Estimates for ideal, clean interfaces

the Ti₃AlN(110)/ThSe(100) interface was studied in estimated r2SCAN+rVV10, where its work of separation equals 2.24 J/m².